Estimated by a model fitted to DFT

P63/mmc Mg(10-11) on R-3m PdCoO2(0001) | surrogate r2SCAN+rVV10 | interface separation energy: 4.8 J/m²
PrOI(001) with a VB(010) overlayer | surrogate r2SCAN+rVV10 (remark: this method failed a lab check: work of separation) | interface separation energy: 0.72 J/m²
Pbcn W2C(111) on Pm-3m SmRh(100) | surrogate r2SCAN+rVV10 | interface separation energy: 4.6 J/m²
MgTa2O6(101) with a cubic CsPbBr3(110) overlayer | surrogate r2SCAN+rVV10 | interface separation energy: 0.45 J/m²